Surrogate-model predictions

Calculations on an orthorhombic IrSi (011)/cubic YSe (100) junction with ML-predicted r²SCAN+rVV10 yield a work of separation of 2.11 J/m².
Calculations on a 413 MAX phase AlTi4N3 (0001)/orthorhombic YAlO3 (110) junction with ML-predicted r²SCAN+rVV10 (remark: this method failed a lab check: work of separation) yield a work of separation of 2.31 J/m².
With ML-predicted r²SCAN+rVV10, we obtain for a cubic ScPt (111)/hexagonal Ta2AlC (0001) junction a work of separation of 3.89 J/m².
With ML-predicted r²SCAN+rVV10, we obtain for a cubic Co2MnSi (110)/hexagonal WS2 (0001) junction (remark: this method failed a lab check: work of separation) a work of separation of 0.62 J/m².
With ML-predicted r²SCAN+rVV10, we obtain for a CsCl-type YAg (110)/monoclinic Cu2SiS3 (010) junction (remark: this method failed a lab check: work of separation) a work of separation of 2.19 J/m².
Calculations on a rhombohedral SrCN2 (11-20)/orthorhombic Si2N2O (100) junction with ML-predicted r²SCAN+rVV10 yield a work of separation of 1.93 J/m².
Calculations on Pm-3m Ba3SnO(100) on Fd-3m SrPd2(100) with ML-predicted r²SCAN+rVV10 yield a work of separation of 2.2 J/m².
Calculations on Sr (001) on top of Ti-terminated 211 MAX-structured Ti2SnC (0001) with ML-predicted r²SCAN+rVV10 (remark: this method has passed no lab check, and failed one on pairs that react) yield a work of separation of 1.61 J/m².